AcWN3 in C2/c, #15 / ML-r2SCAN shifted to the HSE06 gap / birefringence in the long-wavelength limit: 0.149
BaBiCuO3Cl in P-1, #2 / ML-r2SCAN shifted to the HSE06 gap / birefringence in the long-wavelength limit: 0.192
NaLi7Be2O6 in Cm / ML-r2SCAN shifted to the HSE06 gap / birefringence in the long-wavelength limit: 0.0182
Zn4SiS6 in Cc, #9 / ML-r2SCAN shifted to the HSE06 gap / birefringence in the long-wavelength limit: 0.0149